Machine-learning estimates for known or invented materials (not simulated directly)

Task: estimate the ML-r2SCAN result for a neutral missing oxygen atom (VO) in ZnSb₇PO₁₄ (space group P4̄2₁c) (under oxygen-rich conditions).
Answer: defect formation energy 3.22 eV

Task: estimate the ML-r²SCAN+rVV10 result for monolayer arsenene contacted by Ru(101̄0).
Answer: unrelaxed work of separation 3.56 J/m²

Task: estimate the ML-HSE06 result for substitutional iridium on the lithium site (IrLi) in Li₄CaP₂ (space group R3̄m) (remark: further charges may be stable).
Answer: transition level above valence band (0/-1) 1.21 eV

Q: What does ML-HSE06 with spin-orbit coupling where it matters, averaged at 300 K, over all directions give for Cd₂ZnSe₃ (space group Imm2)?
A: The mean hole mass in HSE06 is 0.61 mₑ.

Q: What does ML-HSE06 give for Pb₂LuNbSe₆ (space group R3)?
A: The predicted band gap is 1.00 eV.

Task: estimate the ML-r2SCAN result for HfGa₇ (space group Fm3̄m).
Answer: energy of formation -0.05 eV/atom

Task: estimate the ML-r2SCAN result for Cd in Rh at 500 K.
Answer: free energy of segregation to grain boundaries -0.61 eV

Q: What does ML-r²SCAN+rVV10 give for monolayer MoSSe (S side down) contacted by CoSi₂(110)?
A: The unrelaxed work of separation is 0.80 J/m².

Q: What does ML-r2SCAN give for MgIn₃SbSe₄ (space group R3m)?
A: The electronic permittivity is 7.18.

Task: estimate the ML-r2SCAN result for the C impurity in HCP Co at T = 900 K.
Answer: free energy of segregation to grain boundaries -0.54 eV

Task: estimate the ML-r²SCAN+rVV10 with HSE06 band edges result for R-3m Bi(01-12) on Fm-3m CaTe(100) (remark: this method failed a lab check).
Answer: electron barrier 1.21 eV

Task: estimate the ML-r2SCAN result for La₆Hf₇ZnSb₁₃(0001) (space group P3̄).
Answer: surface energy 0.84 J/m2

Task: estimate the ML-r²SCAN+rVV10 result for HfTe₅(010) (Cmcm) on top of LuPO₄(100) (I4₁/amd) (remark: this method failed a lab check).
Answer: work of separation 0.31 J/m²

Q: What does ML-r²SCAN with HSE06 band edges give for Li on Ca's site in Ca3WO6 (space group R-3) (remark: further charges may be stable)?
A: The transition level above valence band (0/-1) is 1.45 eV.

Q: What does ML-r²SCANh give for LiAl5Ti2O12 (space group Pbam)?
A: The electronic permittivity is 3.61.

Task: estimate the ML-r2SCAN result for Hf₆Zn₂B₃O₅(010) (space group P2₁/c).
Answer: work function 3.46 eV

Task: estimate the ML-HSE06 + spin-orbit coupling result for the junction between In₀.₇₅Ga₀.₂₅As₀.₄₃₇₅P₀.₅₆₂₅ and In₀.₀₆₂₅Al₀.₉₃₇₅As₀.₃₇₅Sb₀.₆₂₅ on a (001) GaSb substrate (remark: this method failed a lab check).
Answer: electron barrier from the first layer into the second 0.93 eV

Task: estimate the ML-r²SCAN+rVV10 result for non-crystalline Ga₀.₀₅Se₀.₀₈S₀.₈₇ (remark: a learned potential made the glass).
Answer: Young's modulus 11.2 GPa

Q: What does ML-r²SCAN with HSE06's shift give for non-crystalline Zr₀.₃₆Hf₀.₃₃Pb₀.₃₁O₁.₆₉ (remark: a learned potential made the glass; this method failed a lab check)?
A: The predicted Tauc gap is 3.65 eV.

Task: estimate the ML-PBEsol result for Ag₆BiTeW₃Au (space group C2).
Answer: bulk modulus 115 GPa

Q: What does ML-r²SCAN with HSE06 band edges give for ZrRuSi in contact with AlN(0001̄) (remark: this method failed a lab check)?
A: The electron barrier is 2.37 eV.

Q: What does ML-r2SCAN give for a neutral missing iodine atom (VI) in Ga₃IO₈ (space group Cmmm) (under iodine-rich conditions)?
A: The defect formation energy is 8.65 eV.

Task: estimate the ML-r2SCAN result for non-crystalline Y₀.₅₇Si₀.₄₃O₁.₇₁₅ (remark: a learned potential made the glass).
Answer: predicted gap with tail states 4.57 eV

Q: What does ML-r²SCAN with HSE06 band edges give for Pd on Cd's site in Mg5CdO6 (space group C2/m) (remark: further charges may be stable)?
A: The transition level above valence band (0/-1) is 4.18 eV.